hexagonal AgBaSb in P6_3/mmc, No. 194, at 300 K by ML-r2SCAN+rVV10 -> isotopically pure lattice thermal conductivity 2.93 W/(m K)
monoclinic SmGeF7 in P2_1, No. 4, at 300 K by ML-r2SCAN -> isotopically pure lattice thermal conductivity 1.59 W/(m K)
rhombohedral ordered Mg0.5Cd0.5B8Se8.5S0.5 in R3m, No. 160 by ML-r2SCAN+rVV10 -> mean lattice thermal conductivity with one isotope of each element at 300 K by the Boltzmann equation in r2SCAN 15.4 W/(m K)
Sc2TaNbSO6 in P21, temperature: 300 by ML-r2SCAN+rVV10 -> mean lattice thermal conductivity with one isotope of each element at 300 K by the Boltzmann equation in r2SCAN 9.7 W/(m K)
monoclinic InGd2NaSe2O8 in Pm, No. 6, at 300 K by ML-r2SCAN -> isotopically pure lattice thermal conductivity 1.61 W/(m K)
rhombohedral ordered Mg0.5Cd0.5Te in R3m, No. 160 by ML-r2SCAN+rVV10 -> mean lattice thermal conductivity with one isotope of each element at 300 K by the Boltzmann equation in r2SCAN 5.9 W/(m K)
KFe(SeO3)2 in P-3m1, at 300 K by ML-r2SCAN+U -> isotopically pure lattice thermal conductivity 2.32 W/(m K)
Be3Ge2TeS7 in P31c, temperature: 300 by ML-r2SCAN+rVV10 -> mean lattice thermal conductivity with one isotope of each element at 300 K by the Boltzmann equation in r2SCAN 8.5 W/(m K)
Be3Sb2P4 in P21 by ML-r2SCAN+rVV10 -> mean lattice thermal conductivity with one isotope of each element at 300 K by the Boltzmann equation in r2SCAN 23.0 W/(m K)
tetragonal HgAg2GeSe4 in I-4, No. 82, at 300 K by ML-r2SCAN+rVV10 -> isotopically pure lattice thermal conductivity 0.262 W/(m K)
orthorhombic NbCaNaKAs3 in Ima2, No. 46, temperature: 300 by ML-r2SCAN -> mean lattice thermal conductivity with one isotope of each element at 300 K by the Boltzmann equation in r2SCAN 1.23 W/(m K)
trigonal PbZrLu2O7 in P312, No. 149 by ML-r2SCAN -> mean lattice thermal conductivity with one isotope of each element at 300 K by the Boltzmann equation in r2SCAN 3.8 W/(m K)
Lu2Te3 in R-3m, at 300 K by ML-r2SCAN -> isotopically pure lattice thermal conductivity 3.5 W/(m K)
Cs4B6Bi5Sb6 in R3 by ML-r2SCAN -> mean lattice thermal conductivity with one isotope of each element at 300 K by the Boltzmann equation in r2SCAN 0.267 W/(m K)
rhombohedral SrRb4Cl6 in R-3c, No. 167, at 300 K by ML-r2SCAN+rVV10 -> isotopically pure lattice thermal conductivity 0.59 W/(m K)
tetragonal Au3YSm2Sb4 in I-42d, No. 122, temperature: 300 by ML-r2SCAN -> mean lattice thermal conductivity with one isotope of each element at 300 K by the Boltzmann equation in r2SCAN 1.24 W/(m K)